Task: estimate the ML-DFT (r2SCAN) result for BiCCaTa₂ (P4/mmm).
Answer: Poisson's ratio σ 0.275

Q: What does ML-DFT (r2SCAN) give for Al₄Ir₄Sr₃ (I4̄3m)?
A: The Poisson's ratio σ is 0.320.